Estimated by a model fitted to DFT

Compound & System & Functional & Result \\
\hline
4H-SiC & Cd on Si moving with a neighbouring V_Si, q = -1 & ML-predicted r2SCAN & migration energy 4.02 eV \\
In2O3 & C(O) diffusing via V(O) carrying total charge 0, bixbyite & ML-estimated r2SCAN & rate-limiting migration barrier 1.92 eV \\